Machine-learning estimates, not calculations

At the ML-predicted r2SCAN+rVV10 level, a film of BaCO3(101) on NaN3(01-12) shows a work of separation of 0.4 J/m². According to ML-predicted r2SCAN+rVV10, I4/mmm In(101) on P-421m BaTe3(100) (remark: this method failed a lab check: work of separation) has a work of separation of 0.9 J/m². According to ML-predicted r2SCAN+rVV10, a film of Mo2C(111) on InSb(110) (remark: this method failed a lab check: work of separation) has a work of separation of 2.2 J/m². According to ML-predicted r2SCAN+rVV10, P4/mbm Ta3B2(100) on I41/amd GdVO4(110) (remark: this method failed a lab check: work of separation) has a work of separation of 2.2 J/m².